Estimates from a network trained on simulations for known or invented materials

Crystal, Method, Remark, Work of separation W_sep [J m⁻²]
film of La2O2S(0001) on WSe2(0001), ML-r2SCAN+rVV10, this method failed a lab check, 0.37
"Pnna GeAsSe(001) on P63mc AlN(10-10), fit 3", ML-r2SCAN+rVV10, this method failed a lab check, 0.61